Approximate values from a learned model for materials that may not exist (not calculations):

Q: What does ML-DFT (r2SCAN) give for tetragonal ZnRhGe (#139)?
A: The plasma frequency is 5.34 eV.